Crystal	Symmetry	Case	Functional	Remark	E_CBM - E(+/0) [eV]
ZnInGaO4	R3m	Sn on In's site	ML-r2SCAN with HSE06 band edges	further charges may be stable	0.01
IrSbTe	P213	I on Te's site	ML-r2SCAN with HSE06 band edges	further charges may be stable	0.02
Mg2TeS	P-4m2	S on Mg's site	ML-HSE06	further charges may be stable	2.39
KTlTeSe3	No. 10	Ba_K center	ML-HSE06	further charges may be stable	0.03
La2HfN2S2	No. 139	V_S center	ML-r2SCAN with HSE06 band edges	further charges may be stable	0.04
ZnIn2Se2S2	P1	Ag on Zn's site	ML-HSE06	further charges may be stable	2.11
Ga2SbP	I-42d	interstitial Sb	ML-r2SCAN+rVV10 with HSE06 band edges	further charges may be stable	0.99
CuMgInTe3	No. 81	Cr_In center	ML-HSE06	further charges may be stable	1.54
InAlAs2	I-42d	Ni on Al's site	ML-DD-RSH-CAM	further charges may be stable	1.58
LiPS3	No. 63	Ge_Li center	ML-HSE06	further charges may be stable	1.16
MgAl2SiN4	No. 121	Cr_Mg center	ML-r2SCAN with HSE06 band edges	further charges may be stable	1.85
RaSnF4	P4/nmm	F vacancy	ML-DD-RSH-CAM	further charges may be stable	1.26
yttrium oxytungstate	No. 19	I_O center	ML-r2SCAN with HSE06 band edges	further charges may be stable	1.01
Mg2GeSiAs4	I-4	Ge vacancy	ML-HSE06	further charges may be stable	1.23
K2CdO2	No. 60	N_O center	ML-r2SCAN with HSE06 band edges	further charges may be stable	1.92
SrLaAsSe	No. 160	I_Se center	ML-r2SCAN+rVV10 with HSE06 band edges	further charges may be stable	0.01
silica	No. 20	N_O center	ML-DD-RSH-CAM	further charges may be stable	7.09
Co2InAlO6	R3	H on O's site	ML-DD-RSH-CAM	further charges may be stable	1.90
Fe2Mo3W2O14	No. 44	N_O center	ML-r2SCAN with HSE06 band edges	further charges may be stable	1.65
CuInSiTe4	No. 82	Ge_In center	ML-HSE06	further charges may be stable	0.85
Mg3ZnO4	No. 8	Mn_Mg center	ML-r2SCAN with HSE06 band edges	further charges may be stable	2.56
BaGa4O7	Pmn21	Si on Ga's site	ML-HSE06	further charges may be stable	0.00
Ba3SbN	No. 194	C_N center	ML-HSE06	further charges may be stable	0.94
BeGeP2	I-42d	Sb on Ge's site	ML-HSE06	further charges may be stable	0.06
AgCuZnSnSe4	I-4	Zn on Cu's site	ML-r2SCAN+rVV10 with HSE06 band edges	further charges may be stable	0.00
AgCd2GaS4	No. 111	Tb_Cd center	ML-HSE06	further charges may be stable; 4f levels left out	0.01
Na4W5S20	No. 1	F_S center	ML-DD-RSH-CAM	further charges may be stable	1.50
MgO	Fm-3m	H on O's site	ML-r2SCAN with HSE06 band edges	further charges may be stable	1.74
MgF2	Pa-3	interstitial H	ML-HSE06	further charges may be stable	2.97
Mg2SiS4	No. 62	Si_S center	ML-HSE06	further charges may be stable	2.03
AgAlO2	Pna21	Sr on Ag's site	ML-r2SCAN with HSE06 band edges	further charges may be stable	0.05
C7H14Br2O4	No. 2	V_H center	ML-DD-RSH-CAM	further charges may be stable	5.43